Estimated by a model fitted to DFT

monoclinic hafnium oxide (space group No. 14), O vacancy neighboring a B dopant on a Hf site | surrogate hybrid DFT (HSE06) | pair binding energy for B_Hf′′ + V_O^{×} → (B_Hf-V_O)′′ (positive if bound): 0.9 eV
calcium fluoride (CaF2) (space group No. 225), S dopant on a F site neighboring a Na dopant on a Ca site | estimated hybrid DFT (HSE06) (remark: shallow levels aren't counted) | (+5/+4) defect level above the top of the valence band: 0.27 eV
B4 zinc oxide, N dopant on an O site neighboring a Ca dopant on a Zn site | ML-estimated hybrid DFT (HSE06) (remark: shallow levels aren't counted) | (0/-1) defect level above the top of the valence band: 1.76 eV
rhombohedral lanthanum aluminate (space group No. 167), migration of the S interstitial, neutral charge state | ML-predicted DFT (r2SCAN) | migration barrier: 1.25 eV
zincblende zinc selenide (space group No. 216), Si dopant on a Se site neighboring a S dopant on a Se site | surrogate hybrid DFT (HSE06) | pair binding energy for neutral defects (positive if bound): 0.28 eV
3C-silicon carbide (space group No. 216), vacancy-assisted diffusion of substitutional N on Si sites, neutral charge state | ML-DFT (r2SCAN) | migration barrier: 5.9 eV
cubic boron nitride, W dopant on a B site neighboring a Cl dopant on a N site | ML-predicted hybrid DFT (HSE06) (remark: shallow levels aren't counted) | (+5/+4) defect level above the top of the valence band: 0.71 eV
HfSiO4 (space group I41/amd), La on Hf's site next to Mg on Hf's site | estimated hybrid DFT (HSE06) (remark: shallow levels aren't counted) | (-2/-3) defect level above the top of the valence band: 1.64 eV
sinoite (disilicon dinitride oxide), Ga dopant on a Si site neighboring an As dopant on a N site | surrogate hybrid DFT (HSE06) (remark: shallow levels aren't counted) | (+1/0) defect level below the bottom of the conduction band: 5.19 eV
HfZrO4 (space group Pc), Br on O's site next to S on O's site, an ordered alloy | estimated hybrid DFT (HSE06) (remark: shallow levels aren't counted) | (+3/+1) defect level above the top of the valence band: 2.05 eV
α-gallium nitride, Sc dopant on a Ga site neighboring a Lu dopant on a Ga site | estimated hybrid DFT (HSE06) | pair binding energy for neutral defects (positive if bound): -0.01 eV
beta-gallium oxide, interstitial C atom neighboring an In dopant on a Ga site | ML-estimated hybrid DFT (HSE06) (remark: shallow levels aren't counted) | (+1/0) defect level above the top of the valence band: 3.25 eV
IGZO (InGaZnO4) (space group No. 10), Zr dopant on a Zn site neighboring an Y dopant on a Zn site, ordered alloy structure | estimated hybrid DFT (HSE06) | pair binding energy for Y_Zn^{•} + Zr_Zn^{••} → (Y_Zn-Zr_Zn)^{•••} (positive if bound): -0.45 eV
diamond cubic silicon, interstitial N atom neighboring substitutional In | ML-hybrid DFT (HSE06) | pair binding energy for In_Si′ + N_i^{×} → (In_Si-N_i)′ (positive if bound): 0.47 eV
bixbyite In2O3 (space group Ia-3), Zn on In's site next to a vacancy of In | surrogate hybrid DFT (HSE06) | pair binding energy for E_F at midgap (positive if bound): 0.8 eV
zinc-blende GaP (space group F-43m), Se on P's site next to Si on Ga's site | ML-hybrid DFT (HSE06) | pair binding energy for Se_P^{•} + Si_Ga^{•} → (Se_P-Si_Ga)^{••} (positive if bound): -0.62 eV